Estimated by a model fitted to DFT

Formula	Functional	Remark	Result
cubic ScPd₃(111)/orthorhombic PdF₄(100) interface	surrogate r2SCAN+rVV10	this method failed a lab check: work of separation	interface separation energy 4.17 J/m^2
hexagonal BaNiO₃(101̄0)/tetragonal Sr₄As₂O(101) interface	surrogate r2SCAN+rVV10	-	interface separation energy 1.28 J/m^2
bcc Mo(100)/cubic LaZn(100) interface	surrogate r2SCAN+rVV10	-	interface separation energy 3.59 J/m^2
Im-3m Mo(100) on Fd-3m ScNi2(100)	surrogate r2SCAN+rVV10	-	interface separation energy 4.32 J/m^2
hexagonal Ru₂B₃(101̄0)/fcc Co(111) interface	surrogate r2SCAN+rVV10	-	interface separation energy 4.62 J/m^2
orthorhombic ScSi(010)/fcc Al(100) interface	surrogate r2SCAN+rVV10	-	interface separation energy 1.88 J/m^2
cubic TiRu(110)/triclinic Bi₄O₇(010) interface	surrogate r2SCAN+rVV10	this method failed a lab check: work of separation	interface separation energy 2.92 J/m^2
cubic YPd₃(100)/orthorhombic Bi₂GeO₅(110) interface	surrogate r2SCAN+rVV10	this method failed a lab check: work of separation	interface separation energy 2.26 J/m^2
spinel MgSc₂S₄(110)/pyrochlore Ca₂Ta₂O₇(110) interface	surrogate r2SCAN+rVV10	-	interface separation energy 0.7 J/m^2
L21 Co₂FeAl(110)/loellingite FeAs₂(010) interface	surrogate r2SCAN+rVV10	this method failed a lab check: work of separation	interface separation energy 2.4 J/m^2
orthorhombic SrNbO₃(010)/c-BN(100) interface	surrogate r2SCAN+rVV10	this method failed a lab check: work of separation	interface separation energy 2.39 J/m^2
Im-3m Li(110) on Pnnm RuAs2(101)	surrogate r2SCAN+rVV10	this method failed a lab check: work of separation	interface separation energy 2.31 J/m^2
Hf(0001) on PbO(001) (litharge structure)	surrogate r2SCAN+rVV10	this method failed a lab check: a work of adhesion's change between two substrates	work of interfacial separation per unit area 0.88 J/m^2
tetragonal Cu₂ZnGeSe₄(101)/cubic HfO₂(111) interface	surrogate r2SCAN+rVV10	-	interface separation energy 0.69 J/m^2
fcc Rh(111)/tetragonal InGaAs₂(100) [zincblende (110)] interface	surrogate r2SCAN+rVV10	this method failed a lab check: work of separation	interface separation energy 2.86 J/m^2
cubic MgPd(110)/orthorhombic Ag₂SiO₃(011) interface	surrogate r2SCAN+rVV10	this method failed a lab check: work of separation	interface separation energy 2.19 J/m^2